Machine-learning estimates, not calculations

ML-HSE06 run on Si, substitutional silver paired with the chromium interstitial finished: complex binding energy for Ag_Si (q = -2) + Cr_i (q = +1) -> (Ag_Si–Cr_i) (q = -1) (> 0 is attractive) = 1.64 eV